## orthorhombic Co1 Fe2 Si7 Zr1 (Pnnm, #58)
ML-r²SCAN results
compression modulus: 176 GPa

## LaGaO₃/LaScₓY₁₋ₓO₃ (x = 0.25) (substrate: K₀.₅Na₀.₅TaO₃(001))
an ML model of a dielectric-dependent hybrid with spin–orbit coupling results
remark: this method failed a lab check
CBO (LaSc₀.₂₅Y₀.₇₅O₃ relative to LaGaO₃): 1.19 eV